The numbers that follow are not calculations or measurements: all are machine-learned estimates of what the specified method would give. Some random noise has been added.

As for the defect in germanium made by adding the Na interstitial to a complex of one vacancy and three Be on adjoining lattice sites, the interstitial binding energy (relative to the existing neutral cluster and a distant neutral interstitial, positive if bound) with surrogate HSE06 comes out at 2.8 eV.
System: a single Cu interstitial attached to the Te4V complex in silicon (remark: all defects neutral); functional: surrogate HSE06; incremental interstitial binding energy: about 0.8 eV.
The short answer is that the surrogate r2SCAN segregation energy per dopant atom for Au (fcc) on Si(001) with Zn at an interstitial site at the interface (remark: an idealized interface) is -2.62 eV.
For Hf-ended orthorhombic perovskite-type SrHfO3(101) coated with RuAl(110), with 4.5 atoms/nm² of H at the boundary (remark: not checked against measurements), the surrogate r2SCAN relaxed work of adhesion is 1.0 J/m2.
The surrogate HSE06 value of the binding energy for an adsorbed Mo atom with Se substituting for Mo as its nearest neighbour in monolayer MoTe2 (remark: all defects neutral) is 2.4 eV.
Surrogate r2SCAN predicts the work of separation (relaxed separated slabs minus the joined interface, per unit area, with the impurity on its preferred side) for Sn(100) deposited over F at an areal density of 12.7 nm^-2 on Mo-ended cubic perovskite-type SrMoO3(001) (remark: not checked against measurements) to be about 0.85 J/m2.
